an ML model of the study of a defect (r2SCAN, against HSE06's band edges, with one trapped carrier's self-interaction removed) predicts that a C_N center in MgGaSiN3 [P3m1, no. 156] (remark: further charges may be stable) has an energy of formation of the defect with the Fermi energy at the gap centre, in the growth limit that favours it of 1.32 eV.
ML-r2SCAN with HSE06 band edges predicts that the Sr/AlGaN2 (10-10) interface (remark: this method failed a lab check) has an electron injection barrier of 1.84 eV.
ML-r²SCAN gives ThHfN2Te [P-1, no. 2] a total (electronic + ionic) dielectric constant of 24.2.
ML-r2SCAN+rVV10 predicts that a cubic Co2FeSi (111)/hexagonal BaAgP (10-12) stack (remark: this method failed a lab check) has an interfacial work of separation of 2.39 J m⁻².
ML-r²SCAN predicts that amorphous Fe0.6Pt0.25Lu0.15 (remark: a learned potential made the glass; the modulus is about 15% above a fully relaxed glass's) has an E of 109 GPa.
ML-r²SCAN gives Ca4Pd3Zn [Pmm2, no. 25] a K0 of 47.1 GPa.
ML-r²SCAN predicts that YCo2Zn4 [I4/mmm, no. 139] has a formation energy from the elements of -0.20 eV atom⁻¹.
ML-r2SCAN on a learned potential's paths gives migration of the O interstitial in Mo2SiO7 [P1, no. 1] (path: the easiest) a migration barrier of 0.96 eV.
ML-r²SCAN gives Sc2Ti6TaN11 [P-1, no. 2] a predicted E_gap of 0.00 eV.
ML-r2SCAN+rVV10 with HSE06 band edges gives cubic SrF2 (110)/SrMgF4 (010) (Cmc21) a band offset VBM(film) − VBM(substrate) of 0.53 eV.
ML-r2SCAN+rVV10 gives KCu2BrH2 [P21/m, no. 11] a mh of 2.35 m₀.
ML-HSE predicts that Cs3Nb16Pt4O29 [Cmmm] has a predicted E_gap of 0.00 eV.